RbLu₂P₃S₂O₉ (P2₁/c), Tm_Lu, at the chemical potential limit most favorable to the defect; ML-r2SCAN with HSE06 band edges (remark: further charges may be stable); energy of defect formation with the Fermi level at the gap centre: 0.15 eV
BaO (P63/mmc), interstitial Al, in the growth that favours it most; ML-r2SCAN with HSE06 band edges (remark: further charges may be stable); energy of defect formation with the Fermi level at the gap centre: 0.87 eV
SrBiO₂Br (Cmcm), Pr_Sr, at the chemical potential limit most favorable to the defect; ML-r2SCAN with HSE06 band edges (remark: further charges may be stable); energy of defect formation with the Fermi level at the gap centre: 0.01 eV
MgZn₃Te₄ (P4̄3m), Znᵢ, at the chemical potential limit most favorable to the defect; ML-r2SCAN+rVV10 with HSE06 band edges (remark: further charges may be stable); energy of defect formation with the Fermi level at the gap centre: 2.07 eV
WMoS₄ (Cmm2), Hᵢ, at the chemical potential limit most favorable to the defect; ML-r2SCAN+rVV10 with HSE06 band edges (remark: further charges may be stable); energy of defect formation with the Fermi level at the gap centre: 2.13 eV
In2GeS4 (Pnma), interstitial H, in the growth that favours it most; ML-r2SCAN with HSE06 band edges (remark: further charges may be stable); energy of defect formation with the Fermi level at the gap centre: 1.10 eV
orthorhombic antiperovskite Ca₃SiO (Pnma), P_Si, at the chemical potential limit most favorable to the defect; ML-r2SCAN with HSE06 band edges (remark: further charges may be stable); energy of defect formation with the Fermi level at the gap centre: 0.36 eV
In₃GaS₆ (Ia3̄), Znᵢ; an ML model of the study of a defect (r2SCAN, against HSE06's band edges) (remark: further charges may be stable); defect formation energy E_f (E_F at midgap, most favorable chemical potentials): -0.68 eV
Al₄SbP₃ (P4̄3m), V_Al, at the chemical potential limit most favorable to the defect; ML-r2SCAN+rVV10 with HSE06 band edges (remark: further charges may be stable); energy of defect formation with the Fermi level at the gap centre: 3.56 eV
gadolinium niobate (GdNbO₄) (P2₁/c), Nbᵢ, at the chemical potential limit most favorable to the defect; ML-r2SCAN with HSE06 band edges (remark: further charges may be stable); energy of defect formation with the Fermi level at the gap centre: -1.23 eV
Ge4TeSe3 (R3m), O on Se's site, in the growth that favours it most; ML-r2SCAN+rVV10 with HSE06 band edges (remark: further charges may be stable); energy of defect formation with the Fermi level at the gap centre: 1.17 eV
Sr2HgF6 (Immm), Li on Sr's site, in the growth that favours it most; ML-r2SCAN with HSE06 band edges (remark: further charges may be stable); energy of defect formation with the Fermi level at the gap centre: 1.12 eV
Sr₂InTaO₆ (Fm3̄m), F_O, at the chemical potential limit most favorable to the defect; ML-r2SCAN with HSE06 band edges (remark: further charges may be stable); energy of defect formation with the Fermi level at the gap centre: 0.36 eV
ZnO (Fm-3m), Cl on O's site; an ML model of the study of a defect (r2SCAN, against HSE06's band edges) (remark: further charges may be stable); defect formation energy E_f (E_F at midgap, most favorable chemical potentials): 1.12 eV
RbSn₂(PO₄)₃ (R3̄), F_O, at the chemical potential limit most favorable to the defect; ML-r2SCAN with HSE06 band edges (remark: further charges may be stable); energy of defect formation with the Fermi level at the gap centre: 0.12 eV
Zr₅Mo₄WN₁₄ (P1), Fᵢ, at the chemical potential limit most favorable to the defect; ML-r2SCAN with HSE06 band edges (remark: further charges may be stable); energy of defect formation with the Fermi level at the gap centre: 2.45 eV